Estimates, from a fitted model

For each compound: ML-estimated a lattice parameter [Å]; ML-estimated shear modulus [GPa]
Rb1.66Fe0.9Ti7.1O16 [I4/m, No. 87] = 10.33 57
GdHSe [P-6m2, No. 187] = 3.958 57
Ca3Dy4O9 [R3, No. 146] = 7.05 62
Yb2ZnAl5P2 [P4/mbm, No. 127] = 5.283 43.3
Ba2O8P2Sr [R-3m, No. 166] = 5.662 40.9
Ca3Ge2 [R-3m, No. 166] = 7.11 28.3
Ca2Ga3Pd [P63/mmc] = 6.47 33.3
SiTe4Zn2 [I-4] = 6.208 20.4